Surrogate-model predictions

1. wurtzite GaN [P63mc], Mn on Ga's site next to S on N's site: surrogate HSE06 E_bind (> 0 is attractive) for neutral defects 2.45 eV
2. monoclinic hafnia [P21/c, No. 14], nickel interstitial defect next to a sodium interstitial defect (Ni_i–Na_i): ML-estimated HSE06 E_bind (> 0 is attractive) for Na_i^{•} + Ni_i′ -> (Na_i-Ni_i)^{×} 0.5 eV
3. diamond-cubic Ge [Fd-3m], N on Ge's site next to interstitial Fe: ML-estimated HSE06 E_bind (> 0 is attractive) for N_Ge′ + Fe_i^{•} -> (N_Ge-Fe_i)^{×} 1.4 eV
4. silicon-I, substitutional nickel next to substitutional indium (Ni_Si–In_Si): surrogate HSE06 (remark: shallow levels aren't counted) trap level Et − Ev (0/−1) 0.69 eV